Approximate values: calculated results with some random noise added.

Q: What is the approximate PBE0 (4+/2+) transition level above the valence band for a nitrogen atom occupying an oxygen lattice site in A-type lanthanum sesquioxide (remark: N_O(+4) may not be converged; the host may rearrange around N_O(+2))? A: about 2.27 eV.
We consider migration of the titanium interstitial in LaAlO3 (lanthanum aluminium oxide) (R-3c, rhombohedral, rhombohedral, 2+ charge state) (remark: At the highest saddle the closed shell isn't the lowest electronic state; If the spin changes on the way, to 2 unpaired electrons, the barrier in r2SCAN could be as low as 0.64 eV; If the spin changes on the way, to 2 unpaired electrons, the barrier in HSE06 could be as low as 0.59 eV), for which the approximate r²SCAN upper limit on E_mig for 3D diffusion is about 1.25 eV.
Using approximate r2SCAN+rVV10 with HSE06 band edges, we find that the valence band step from HfNI to HfNCl for HfNI on HfNCl (remark: this method failed a lab check: barrier for holes) is -1.87 eV.
We report the approximate dielectric-dependent hybrid + spin-orbit coupling valence band step from β-Ga2O3 to β-Al0.25Ga1.75O3 for β-Al0.25Ga1.75O3/β-Ga2O3, coherently strained to (001)-oriented β-Al0.25In0.25Ga1.5O3 (remark: this method failed a lab check: barrier for holes) as 0.03 eV.
The approximate r²SCAN dopant energy at the interface relative to that in bulk Si0.75Ge0.25 for the Si0.75Ge0.25/Si(001) heterojunction with Li incorporated interstitially at the interface (1.69×10¹⁴ per cm²) (remark: the alloy is an ordered stand-in) is -0.02 eV.
Within the approximate HSE06 + spin-orbit coupling approximation, the conduction band step from AlAs0.75Sb0.25 to AlAs for AlAs0.75Sb0.25/AlAs, coherently strained to (001)-oriented GaAs0.8125P0.1875 takes the value about 0.03 eV.
The dopant energy at the interface relative to that in bulk Si0.75Ge0.25 that approximate r²SCAN assigns to carbon occupying germanium or silicon sites at the interface of silicon grown on (001)-oriented Si0.75Ge0.25 (0.41×10¹⁴ per cm²) (remark: the alloy is an ordered stand-in) is -0.07 eV.
For I4/mmm Ba2ZrS4(001) on R-3m KPrS2(0001) (remark: 4f levels left out), we find the approximate r2SCAN+rVV10 with HSE06 band edges valence band step from KPrS2 to Ba2ZrS4 to be about -1.25 eV.
The approximate HSE06 prediction for the (0/2-) transition level below the conduction band of a nitrogen atom occupying an oxygen lattice site next to an aluminum vacancy in θ-aluminum(III) oxide (remark: N_O–v_Al can rearrange into a lower defect) is about 3.6 eV.
Going by approximate r2SCAN with HSE06 band edges, the electron injection barrier for PtAl2 on 6H-SiC(000-1) (remark: this method failed its lab check) should be about 0.77 eV.
